ML-r²SCAN with HSE06 band edges predicts that NbRh3 on InP(001) (remark: this method failed a lab check) has a Schottky barrier Φn of 0.43 eV.

ML-r²SCAN with HSE06 band edges predicts that ErSi on top of 6H-SiC(0001) (remark: this method failed a lab check; 4f levels left out) has a Schottky barrier Φn of 0.89 eV.

ML-r²SCAN with HSE06 band edges predicts that V3Ge on Si(001) (remark: this method failed a lab check) has a Schottky barrier Φn of 0.45 eV.

ML-r²SCAN with HSE06 band edges predicts that TiSb on top of 4H-SiC(0001) (remark: this method failed a lab check) has a Schottky barrier Φn of 0.97 eV.

ML-r²SCAN with HSE06 band edges gives TaMoN on top of 4H-SiC(0001̄) (remark: this method failed a lab check) a Schottky barrier Φn of 1.27 eV.

ML-r²SCAN with HSE06 band edges predicts that Mo₃Ga on top of β-Ga₂O₃(001) (remark: this method failed a lab check) has a Schottky barrier Φn of 0.62 eV.

ML-r²SCAN with HSE06 band edges gives TiSb2 on 4H-SiC(000-1) (remark: this method failed a lab check) a Schottky barrier Φn of 1.41 eV.

ML-r²SCAN with HSE06 band edges gives ZrCr₂ on top of c-BN(001) (remark: this method failed a lab check) a Schottky barrier Φn of 3.37 eV.

ML-r²SCAN with HSE06 band edges predicts that V₅Si₃ on top of 4H-SiC(0001̄) (remark: this method failed a lab check) has a Schottky barrier Φn of 1.50 eV.

ML-r²SCAN with HSE06 band edges gives Pd₂As on top of ZnO(0001̄) (remark: this method failed a lab check) a Schottky barrier Φn of 0.89 eV.

ML-r²SCAN with HSE06 band edges predicts that IrGe on top of c-BN(001) (remark: this method failed a lab check) has a Schottky barrier Φn of 3.51 eV.

ML-r²SCAN with HSE06 band edges predicts that ReB₂ on top of 6H-SiC(0001) (remark: this method failed a lab check) has a Schottky barrier Φn of 0.32 eV.

ML-r²SCAN with HSE06 band edges gives Zr₅Si₃ on top of GaN(101̄0) (remark: this method failed a lab check) a Schottky barrier Φn of 0.80 eV.

ML-r²SCAN with HSE06 band edges gives HfMo₂ on top of Si(110) (remark: this method failed a lab check) a Schottky barrier Φn of 0.36 eV.

ML-r²SCAN with HSE06 band edges gives TiSb on SiGe(001) (remark: this method failed a lab check) a Schottky barrier Φn of 0.52 eV.

ML-r²SCAN with HSE06 band edges gives PtCoO₂ on top of diamond(111) (remark: this method failed a lab check) a Schottky barrier Φn of 3.80 eV.